Estimated by a model fitted to DFT

At the surrogate r2SCAN+rVV10 level, P6/mmm LaGa2(10-12) on a F-43m CdSe(100) substrate (remark: this method failed a lab check: work of separation) shows an interface separation energy of 1.7 J/m².

At the surrogate r2SCAN+rVV10 level, P41212 Ti5Si4(100) on a P63/mmc Mg(0001) substrate shows an interface separation energy of 1.9 J/m².

According to surrogate r2SCAN+rVV10, I4/mmm Ca4Sb2O(001) on a P-31m CaSb2O6(10-12) substrate has an interface separation energy of 1.2 J/m².

At the surrogate r2SCAN+rVV10 level, Cmc21 WP2(021) on a P-3m1 Ac2O3(01-11) substrate (remark: this method failed a lab check: work of separation) shows an interface separation energy of 1.5 J/m².

According to surrogate r2SCAN+rVV10, I41/a CaWO4(001) on an I41/a SrWO4(001) substrate has an interface separation energy of 1.5 J/m².

According to surrogate r2SCAN+rVV10, Sb(0001) on Ni2B(101) (CuAl2 structure) (remark: this method has passed no lab check, and failed one on pairs that react) has a work of interfacial separation per unit area of 1.9 J/m².

At the surrogate r2SCAN+rVV10 level, I4/mcm Mo5Si3(100) on a Pnma Sr2Si(100) substrate (remark: this method failed a lab check: work of separation) shows an interface separation energy of 2.1 J/m².

At the surrogate r2SCAN+rVV10 level, Fm-3m Rb2O(111) on a P212121 As2O5(101) substrate shows an interface separation energy of 2.1 J/m².